Surrogate-model predictions

Task: estimate the estimated HSE06 result for a complex of the P-on-Si substitution and Hf at a site normally held by C at nearest-neighbour separation in 4H-SiC.
Answer: binding energy (positive if they attract) (between neutral defects) 0.83 eV

Task: estimate the ML-predicted HSE06 result for the 1NN complex of substitutional C on the O site with Br at a site normally held by O in α-Al2O3.
Answer: binding energy (positive if they attract) (Br_O(+1) + C_O(-1) → Br_O–C_O(0)) 1.07 eV

Task: estimate the ML-predicted HSE06 result for Se on N's site next to Zn on Al's site in wurtzite AlN.
Answer: binding energy for Se_N(+1) + Zn_Al(+1) → Se_N–Zn_Al(+2) 1.6 eV

Q: What does ML-HSE06 give for the Hf vacancy with substitutional Y on the Hf site as its nearest neighbour in monoclinic HfO2 (space group P21/c)?
A: The binding energy of the complex formed via Y_Hf(-1) + v_Hf(-4) → Y_Hf–v_Hf(-5) is -0.62 eV.

Q: What does ML-HSE06 give for a Mn atom at an interstitial site paired with a Mn atom at an interstitial site in diamond cubic Si (space group Fd-3m)?
A: The energy lowering upon pairing, Mn_i(0) + Mn_i(+1) → Mn_i–Mn_i(+1) is 1.04 eV.

Task: estimate the ML-predicted DFT-HSE06 result for a pair made of interstitial Be and interstitial vanadium in α-quartz silicon(IV) oxide.
Answer: binding energy E_b (E_F at midgap, positive = bound) -0.38 eV

Q: What does ML-HSE06 give for a vacancy left by a missing Zr atom and the Zr vacancy side by side in monoclinic ZrO2?
A: The binding energy for v_Zr(-2) + v_Zr(-1) → v_Zr–v_Zr(-3) is 1.4 eV.

Task: estimate the ML-estimated HSE06 result for Cl occupying one O site next to a single Mg atom replacing Ge in rutile GeO2.
Answer: defect-pair binding energy for Cl_O(+1) + Mg_Ge(-2) → Cl_O–Mg_Ge(-1) 1.36 eV